{"compound": "Ta4V", "space_group": "Immm, No. 71", "system": "(017) surface", "method": "ML-r2SCAN+rVV10", "surface energy per unit area [J/m2]": 2.94}
{"compound": "CaMgO2", "space_group": "C2/m, No. 12", "system": "(100) surface", "method": "ML-DFT-r2SCAN", "surface energy per unit area [J/m2]": 0.75}
{"compound": "TiV2", "space_group": "P6/mmm, No. 191", "system": "(10-11) surface", "method": "ML-DFT-r2SCAN", "surface energy per unit area [J/m2]": 2.20}
{"compound": "Tl2Li3S4", "space_group": "P-1, No. 2", "system": "(001) surface", "method": "ML-DFT-r2SCAN", "surface energy per unit area [J/m2]": 0.20}